Estimated by a model fitted to DFT

tetragonal TaTe$_{4}$(100) on a hexagonal Mg(10-10) substrate by surrogate r²SCAN+rVV10 => work of separation per unit area 1 J m-2
orthorhombic Ru$_{2}$Si(001) on a TaN(10-10) (P-62m) substrate by surrogate r²SCAN+rVV10 => work of separation per unit area 4.4 J m-2
hexagonal Ru(0001) on a L10 NbIr(110) substrate by surrogate r²SCAN+rVV10 => work of separation per unit area 5.5 J m-2
TiSi$_{2}$(021) (Cmcm) on a rhombohedral KErS$_{2}$(10-14) substrate by surrogate r²SCAN+rVV10 (remark: this method failed a lab check: work of separation) => work of separation per unit area 0.6 J m-2
chalcopyrite MgGeP$_{2}$(100) on a cubic PbS(110) substrate by surrogate r²SCAN+rVV10 => work of separation per unit area 0.5 J m-2
pyrite-type PdAs$_{2}$(100) on a bcc Mo(110) substrate by surrogate r²SCAN+rVV10 => work of separation per unit area 3.4 J m-2
bcc Li(100) on a rhombohedral RbLaO$_{2}$(10-14) substrate by surrogate r²SCAN+rVV10 (remark: this method failed a lab check: work of separation) => work of separation per unit area 0.5 J m-2
tetragonal TaTe$_{4}$(110) on a tetragonal TiGa$_{3}$(001) substrate by surrogate r²SCAN+rVV10 => work of separation per unit area 1.1 J m-2